Estimated by a model fitted to DFT

surrogate r²SCAN+rVV10 predicts that a RuAl (100)/Ir4Si5 (001) junction has a work of separation of 6.26 J/m².
surrogate r²SCAN+rVV10 gives a ZrSiO4 (100)/Ba2NF (0001) junction a work of separation of 1.15 J/m².
surrogate r²SCAN+rVV10 gives an YP (100)/InGaAs2 (100) [zincblende (110)] junction (remark: this method failed a lab check: work of separation) a work of separation of 0.95 J/m².
surrogate r²SCAN+rVV10 predicts that a NiAl (110)/LaZn5 (10-10) junction has a work of separation of 2.31 J/m².
surrogate r²SCAN+rVV10 predicts that P63/mmc Re(10-11) on C2/c Nb2O5(100) (remark: this method failed a lab check: work of separation) has a work of separation of 2.1 J/m².
surrogate r²SCAN+rVV10 predicts that a TiB (001)/HoS (100) junction has a work of separation of 2.09 J/m².
surrogate r²SCAN+rVV10 predicts that a PtAl (110)/Ca3BiN (110) junction (remark: this method failed a lab check: work of separation) has a work of separation of 2.28 J/m².
surrogate r²SCAN+rVV10 gives C2/m Pt3Si(11-1) on Pm-3m PrCd(111) a work of separation of 3.7 J/m².
surrogate r²SCAN+rVV10 predicts that a SrRuO3 (010)/NbIr (110) junction has a work of separation of 4.83 J/m².
surrogate r²SCAN+rVV10 predicts that a Pt2Ge3 (201)/TaS3 (10-2) junction has a work of separation of 0.69 J/m².
surrogate r²SCAN+rVV10 predicts that a Pt3Ge (101)/VB2 (10-11) junction has a work of separation of 3.02 J/m².
surrogate r²SCAN+rVV10 gives a RbO (011)/cubic ZrO2 (110) junction a work of separation of 0.49 J/m².
surrogate r²SCAN+rVV10 predicts that a Ni3P (110)/SnSb2Te4 (0001) junction (remark: this method failed a lab check: work of separation) has a work of separation of 0.96 J/m².
surrogate r²SCAN+rVV10 predicts that a Pt (100)/SrHCl (001) junction (remark: this method failed a lab check: work of separation) has a work of separation of 0.8 J/m².
surrogate r²SCAN+rVV10 gives I4/mmm Sr3Ti2O7(001) on Cmcm AgCuS(110) a work of separation of 0.88 J/m².
surrogate r²SCAN+rVV10 predicts that R-3m PtCoO2(01-12) on Pm-3m Ca3SnO(110) (remark: this method failed a lab check: work of separation) has a work of separation of 1.59 J/m².
surrogate r²SCAN+rVV10 gives a Hf (0001)/Sm (0001) junction a work of separation of 2.83 J/m².
surrogate r²SCAN+rVV10 gives a Pd3S (001)/Mo2B (211) junction a work of separation of 3.29 J/m².
surrogate r²SCAN+rVV10 gives a Pd3Sn (100)/HfPdSn (100) junction (remark: this method failed a lab check: work of separation) a work of separation of 3.61 J/m².
surrogate r²SCAN+rVV10 gives P63/mmc PdTe(10-10) on I4/mmm Pt2Si(100) a work of separation of 1.49 J/m².
surrogate r²SCAN+rVV10 gives a LaMg2 (100)/SrS2 (112) junction (remark: this method failed a lab check: work of separation) a work of separation of 2.12 J/m².
surrogate r²SCAN+rVV10 predicts that Fm-3m Au(100) on Pm-3m K3OI(100) (remark: this method failed a lab check: work of separation) has a work of separation of 1.12 J/m².
surrogate r²SCAN+rVV10 predicts that a ZrMo2 (111)/hexagonal C (0001) junction has a work of separation of 1.22 J/m².
surrogate r²SCAN+rVV10 gives a GdSb (100)/tetragonal YSi2 (001) junction a work of separation of 1.38 J/m².
surrogate r²SCAN+rVV10 predicts that a ZrIr3 (100)/LaSn3 (100) junction has a work of separation of 3.52 J/m².
surrogate r²SCAN+rVV10 predicts that Fm-3m Ni(111) on I-4m2 KGa3(112) (remark: this method failed a lab check: work of separation) has a work of separation of 2.47 J/m².
surrogate r²SCAN+rVV10 predicts that Be (0001) on VN (001) (rock salt structure) (remark: this method has passed no lab check, and failed one on pairs that react) has a work of separation of 1.65 J/m².
surrogate r²SCAN+rVV10 gives Fd-3m MgIn2S4(100) on P-43m Cu3VS4(100) a work of separation of 0.61 J/m².
surrogate r²SCAN+rVV10 gives P4/nmm ZrSiS(001) on P-3m1 PtTe2(0001) a work of separation of 0.42 J/m².
surrogate r²SCAN+rVV10 predicts that Fm-3m HoS(100) on Fm-3m Pd(100) has a work of separation of 2.89 J/m².
surrogate r²SCAN+rVV10 predicts that a HfW2 (100)/Cu2CdSnS4 (001) junction (remark: this method failed a lab check: work of separation) has a work of separation of 3.79 J/m².
surrogate r²SCAN+rVV10 gives a HfRu (110)/GdVO4 (100) junction (remark: this method failed a lab check: work of separation) a work of separation of 2.01 J/m².